Estimates, from a fitted model

Columns: ML-estimated band gap energy [eV]; ML-estimated static dielectric constant
AgCrMgSe3: 1.0 15
TlBiSe3: 0.66 57
Pb0.26Sn0.74Se: 0.39 150
K2NaAuBr6: 1.6 9
Ce7.92La0.08Sb2S15: 1.9 22
KScCdSe3: 2.1 14
GaCsO2 (R-3m, #166): 4.9 10
LaNbCa2S6: 1.5 24
SrGa2S4: 4.0 9
CeHO0.5Se0.5: 1.9 15
CrIrS3: 1.0 16
Sr2NbVO6: 1.2 36
CsScCdTe3 (Cmcm, #63): 1.5 14
CsMgBr3: 6.5 7.4
K2RbI3 (Pnma, #62): 5.6 5.1
Ba2V4(TeS6)3: 1.4 14
K2Zn0.25Cu0.75Te2: 1.7 8
Sr3SbB0.8Sc0.2O3: 2.4 13
Ca2Gd0.95Y0.05NbO6: 4.1 29
Cs(AsS2)2: 2.3 13
EuDyAgSe3: 1.7 15
Sr0.9Yb0.1Er0.015F2.1: 6.7 7.2
Cu2.81K0.2Sb0.89As0.12Se3.98: 0.69 14
Gd2SO6: 6.6 13
Co2.94Ni0.06O4: 1.5 11
Ba3P2: 1.1 25
Ba3Zr2O5F4: 5.2 20
SnAs2O4: 3.3 13
Cu2PCl: 1.9 12
Sb2Se2O9: 4.0 9
Cs2NaYHg2F10: 4.8 9
Cs2FeN5O15 (P3221, #154): 3.0 5.4